Estimated by a model fitted to DFT

ML-HSE06 predicts that lutetium replacing hafnium adjacent to a native oxygen interstitial (Lu$_{Hf}$–O$_{i}$) in monoclinic HfO$_2$ has a binding energy (positive if they attract) (between neutral defects) of 1.04 eV. surrogate HSE06 predicts that potassium replacing aluminum adjacent to oxygen replacing nitrogen (K$_{Al}$–O$_{N}$) in AlN has a binding energy (positive if they attract) (K_Al(+1) + O_N(+1) → K_Al–O_N(+2)) of 0.91 eV. estimated HSE06 gives phosphorus replacing gallium adjacent to the chromium interstitial (P$_{Ga}$–Cr$_{i}$) in β-Ga$_2$O$_3$ (C2/m) a binding energy (positive if they attract) (P_Ga(0) + Cr_i(+1) → P_Ga–Cr_i(+1)) of 0.96 eV. ML-HSE06 predicts that La on Zr's site next to interstitial Na in HfZrO4 (Pc) (an ordered alloy) has a binding energy (positive if they attract) (Fermi level at the host's own trapped hole's level) of -0.04 eV. ML-predicted HSE06 gives aluminum replacing gallium adjacent to niobium replacing gallium (Al$_{Ga}$–Nb$_{Ga}$) in GaN a binding energy (positive if they attract) (Al_Ga(0) + Nb_Ga(+2) → Al_Ga–Nb_Ga(+2)) of 0 eV. ML-HSE06 predicts that carbon replacing oxygen adjacent to lithium replacing aluminum (C$_{O}$–Li$_{Al}$) in alpha-Al$_2$O$_3$ has a binding energy (positive if they attract) (between neutral defects) of 5.65 eV. estimated HSE06 gives antimony replacing zirconium adjacent to silicon replacing zirconium (Sb$_{Zr}$–Si$_{Zr}$) in m-ZrO$_2$ a binding energy (positive if they attract) (Sb_Zr(-1) + Si_Zr(-1) → Sb_Zr–Si_Zr(-2)) of 0.14 eV. ML-estimated HSE06 predicts that Pt on Si's site next to interstitial vanadium (V, which isn't a vacancy) in diamond cubic Si (Fd-3m) has a binding energy (positive if they attract) (Fermi level at the valence band's top) of 0.41 eV. ML-HSE06 predicts that the beryllium interstitial adjacent to the lithium interstitial (Be$_{i}$–Li$_{i}$) in quartz (SiO$_2$) (P3$_2$21) has a binding energy (positive if they attract) (Fermi level at the conduction band's bottom) of 0.57 eV.